Values estimated by a neural network for known or invented materials (not calculations):

[ML-HSE06 hybrid DFT] Rb2Cu2NpS4 [C2/m]: estimated band-gap energy = 1.5 eV
[ML-HSE06 hybrid DFT] ZrSb2O7 [C2/c, #15]: estimated band-gap energy = 3.7 eV
[ML-HSE06 hybrid DFT] Cs3RbU2Sn4Se12 [Cmce]: estimated band-gap energy = 1.4 eV
[ML-DD-RSH-CAM with spin-orbit coupling] RaThP2 [R-3m, #166]: estimated band-gap energy = 0.6 eV
[ML-HSE06 hybrid DFT] GeSe (germanium selenide) [P212121, #19]: estimated band-gap energy = 1.4 eV
[ML-HSE06 hybrid DFT] Zn6Ga2As2S3O3 [R3m, #160]: estimated band-gap energy = 1.2 eV
[ML-DD-r²SCANH with spin-orbit coupling] K8Sc8Mn8Te3S21 [C2, #5]: estimated band-gap energy = 2.7 eV
[ML-HSE06 hybrid DFT] Na2MgZnSi4O10 [Pbcn, #60]: estimated band-gap energy = 4.8 eV
[ML-HSE06 hybrid DFT] Na7TlNi3AuF18 [P-1, #2]: estimated band-gap energy = 2.2 eV
[ML-GW (G0W0@HSE06)] K9MnFe4O10(OH)4F4 [C222, #21]: estimated band-gap energy = 3.9 eV
[ML-HSE06 hybrid DFT] BaScAlO4 [P212121, #19]: estimated band-gap energy = 5.9 eV
[ML-HSE06 hybrid DFT] Ga2Ni3S8 [C2/m, #12]: estimated band-gap energy = 0.6 eV
[ML-HSE06 hybrid DFT] Bi3AgSe2 [P-3m1, #164]: estimated band-gap energy = 0.0 eV
[ML-HSE06 hybrid DFT] In7AsP6 [Ibca]: estimated band-gap energy = 0.8 eV
[ML-HSE06 hybrid DFT] Ca2Hf3Ga2O11 [P21, #4]: estimated band-gap energy = 6.1 eV
[ML-HSE06 hybrid DFT] Zn4SiMoO9 [P-1, #2]: estimated band-gap energy = 4.1 eV
[ML-G0W0 with spin-orbit coupling] YAuGeS3 [Cmcm, #63]: estimated band-gap energy = 1.5 eV
[ML-HSE06 hybrid DFT] La2Cu2Ni3Sn4IrPt10 [P4mm, #99]: estimated band-gap energy = 0.0 eV
[ML-HSE06 hybrid DFT] MgBe3Te4 [P63mc, #186]: estimated band-gap energy = 2.9 eV
[ML-HSE06 hybrid DFT] K2Li3BiO4 [Cc, #9]: estimated band-gap energy = 4.0 eV
[ML-HSE06 hybrid DFT] YCo2P2 [I4/mmm, #139]: estimated band-gap energy = 0.0 eV
[ML-HSE06 hybrid DFT] LiTb5S8 [Cm] (remark: 4f levels left out): estimated band-gap energy = 2.3 eV
[ML-HSE06 hybrid DFT] ErMoF6 [P312, #149] (remark: 4f levels left out): estimated band-gap energy = 4.6 eV
[ML-HSE06 hybrid DFT] Rb3Ca4GaF12 [I4mm, #107]: estimated band-gap energy = 6.2 eV
[ML-HSE06 hybrid DFT] Hf9Zn4Bi8Pd12 [P31c, #159]: estimated band-gap energy = 0.0 eV
[ML-HSE06 with spin-orbit coupling] Sb3AsTe2 [C2/c, #15]: estimated band-gap energy = 0.0 eV
[ML-HSE06 hybrid DFT] H11C13SeSN [P-1, #2]: estimated band-gap energy = 3.1 eV
[ML-GW (G0W0@r²SCAN)] Ag2HgGeTe3Se [Cm, #8]: estimated band-gap energy = 0.4 eV
[ML-HSE06 hybrid DFT] Na2NiO2 [I4/mmm]: estimated band-gap energy = 4.0 eV
[ML-HSE06 hybrid DFT] Si5Ru2O10 [C2221]: estimated band-gap energy = 2.6 eV
[ML-HSE06 hybrid DFT] Mg7Co20W4O46 [R-3m, #166]: estimated band-gap energy = 1.9 eV
[ML-HSE06 hybrid DFT] Ga5As3S3 [C2, #5]: estimated band-gap energy = 2.0 eV